Surrogate-model predictions

Within ML-estimated HSE06, the As-on-O substitution next to Hf on the Al sublattice in α-Al2O3 is found to have a binding energy of the pair in charge state +5 of -0.99 eV.
As occupying one O site and the Ag-on-Hf substitution on neighbouring sites in monoclinic HfO2 was studied in ML-predicted HSE06, where its binding energy (positive if they attract) (Ag_Hf(-1) + As_O(+3) → Ag_Hf–As_O(+2)) equals 4.6 eV.